| Compound | Symmetry | Functional | B_0 [GPa] |
|---|---|---|---|
| tetragonal Sc8Ag2Ir3Pt3 | I4/mmm | ML-r2SCAN | 137 |